Machine-learning estimates, not calculations

Within ML-predicted HSE06, a complex of one Mn atom in place of a host Ga atom and a single Si atom replacing In at nearest-neighbour separation in CuAu-type InGaAs2 (an ordered alloy) is found to have a binding energy (attraction positive) for Mn_Ga(-1) + Si_In(+1) → Mn_Ga–Si_In(0) of 0.32 eV.
Within surrogate HSE06, an extra, interstitial C atom next to a C_i interstitial in beta-Si3N4 is found to have a complex binding energy with E_F at the conduction band's bottom of -0.35 eV.
The Si-on-O substitution as a nearest neighbour of B at a site normally held by Hf in monoclinic HfO2 was studied in ML-HSE06, where its fixed-charge binding energy (q = +1) equals 4.03 eV.
Within ML-estimated HSE06, a nearest-neighbor pair of interstitial Cl and substitutional Nb on the Mo sublattice in 2H-MoS2 is found to have a binding energy of the pair in charge state 0 of 0.78 eV.
Within estimated HSE06, the S_As-C_i complex in zinc-blende GaAs is found to have a binding energy (positive if they attract) (Fermi level at the conduction band's bottom) of 1.02 eV.
A single Pd atom replacing Ge immediately neighbouring a single C atom replacing Si in zinc-blende SiGe (an ordered alloy) was studied in ML-predicted HSE06, where its neutral-state association energy equals 0.46 eV.
Mg occupying one Si site and As at a site normally held by O side by side in α-quartz SiO2 was studied in estimated HSE06, where its fixed-charge binding energy for As_O(0) + Mg_Si(-2) → As_O–Mg_Si(-2) equals 0.75 eV.
An extra, interstitial Be atom paired with a Ga atom at an interstitial site in wurtzite GaN was studied in surrogate HSE06, where its binding energy (positive if they attract) (Fermi level at the conduction band's bottom) equals 0.7 eV.
Within surrogate HSE06, the Si_Hf substitutional defect immediately neighbouring one In atom in place of a host Hf atom in HfZrO4 [Pc] (an ordered alloy) is found to have a E_B (neutral) of 0.82 eV.
Within ML-HSE06, the Be_B substitutional defect with an interstitial Co atom as its nearest neighbour in cubic BAs [F-43m] is found to have a pair binding energy for a Fermi level at mid-gap of 0.81 eV.
Within ML-predicted HSE06, the N_O-S_O complex in wurtzite BeO [P63mc] is found to have a charge-neutral pair binding energy of 0.39 eV.
A complex of Br in place of one Si atom and Se replacing a Si atom in diamond cubic Si [Fd-3m] was studied in estimated HSE06, where its energy released by the reaction Br_Si(+1) + Se_Si(0) → Br_Si–Se_Si(+1) equals 2.01 eV.
Within ML-predicted hybrid DFT (HSE06), a pair made of an interstitial vanadium atom and substitutional Al on the Ga site in beta-gallium(III) oxide [C2/m, #12] is found to have a binding energy (positive if they attract) (Al_Ga(0) + vanadium_i(+3) → Al_Ga–vanadium_i(+3)) of 0.02 eV.
A nearest-neighbor pair of W in place of one Al atom and a Li_Al substitution in α-Al2O3 was studied in ML-estimated HSE06, where its association energy for Li_Al(0) + W_Al(+3) → Li_Al–W_Al(+3) equals 0.67 eV.
Within ML-estimated HSE06, the S-on-O substitution in the first coordination shell of one Hf atom in place of a host Zn atom in wurtzite ZnO is found to have a defect-pair binding energy for Hf_Zn(+2) + S_O(0) → Hf_Zn–S_O(+2) of -0.25 eV.
The F_O-Mn_i pair in rhombohedral perovskite LaAlO3 was studied in ML-predicted HSE06, where its charge-conserving binding energy for F_O(+1) + Mn_i(-1) → F_O–Mn_i(0) equals 0.45 eV.